Please note that all values here are machine-learned estimates of the indicated method's results, not actual calculations or measurements. Some random noise has been added.

If you need the pairwise binding energy for one Pd atom in an interstitial position in the first coordination shell of the V_O defect in HfSiO4 (remark: all defects neutral), estimated HSE06 gives 4.3 eV.
The estimated HSE06 functional places the pair binding energy for the first-neighbour pair formed by substitutional Hf on the B site and the Br-on-N substitution in cubic BN (remark: all defects neutral) at 0.12 eV.
Question: For an extra Na atom between lattice sites with Li occupying one Ge site as its nearest neighbour in quartz-type GeO2, what is the defect binding energy (pair and separate parts all uncharged, positive means bound) in estimated HSE06? Answer: 5.26 eV.
In estimated r2SCAN, the interfacial work of separation (both surfaces relaxed, impurity retained by the one that binds it more strongly) associated with the Cr(110)/VC(001) (rock salt structure) junction incorporating 0.83 ML of B (remark: not checked against measurements) is 2.27 J/m².
For the nearest-neighbour configuration of interstitial Ti and a single Ni interstitial in germanium, the estimated HSE06 neutral-pair binding energy (positive when the pair is more stable than its separate neutral parts) is 1.01 eV.
The entry for the Bi4V cluster in silicon with the Na interstitial attached records the estimated HSE06 sequential binding energy (energy with which the preformed neutral cluster holds one further neutral interstitial) as 0.6 eV.
In this work, the dopant segregation energy (positive if the dopant prefers the semiconductor interior to every interface site) for a single Ga atom replacing Si at the interface between PtGe and Si(111) (remark: an idealized interface) at the estimated r2SCAN level is about -0.75 eV.
The pair binding energy (neutral charge states, negative if unbound) obtained with estimated HSE06 for a defect pair in 3C-SiC with the W_Si substitutional defect next to Cu on the Si sublattice is 1.5 eV.
Density functional theory with estimated HSE06 puts the binding energy (neutral pair relative to its separate neutral parts, positive if bound) for the Al interstitial directly beside one Te atom in place of a host O atom in ZrSiO4 (I41/amd) at -0.6 eV.
Going by estimated r2SCAN, the interfacial segregation energy (energy at the preferred interface site, taking the semiconductor interior as zero) for Be at a site normally held by Ge placed at the Y3Si5-on-Ge(001) interface (remark: an idealized interface) should be -0.8 eV.
At the estimated r2SCAN level, the dopant segregation energy for the Te_Si substitutional defect at an interface site in the TaV2/Si(110) stack (remark: an idealized interface) is about -2.0 eV.
Note on FeSi-type CoSi(001) covered first with 1.1e15 atoms/cm² of O and then with Tl(0001) (remark: not checked against measurements): work of separation (relaxed separated slabs minus the joined interface, per unit area, with the impurity on its preferred side) with estimated r2SCAN is 1.1 J/m2.
For reference, the estimated r2SCAN bulk-to-interface segregation energy for W at an interstitial site where C49-TiSi2 meets SiGe(110) (remark: an idealized interface) is -2.6 eV.
For reference, the estimated HSE06 binding energy (energy released when two neutral defects form a neutral pair) for an extra O atom between lattice sites adjacent to an interstitial F atom in SiGe, ordered as zinc blende (the real alloy is random) is about 1.22 eV.
Entry for ZrO2 (P21/c) with C substituting for O sitting right next to a single Ca atom replacing Zr: estimated HSE06 neutral complex binding energy = 2.2 eV.
This section concerns substitutional Li on the Sn site next to a single Pd interstitial in SnO2, whose binding energy (neutral pair relative to its separate neutral parts, positive if bound) in estimated HSE06 is 6.93 eV.
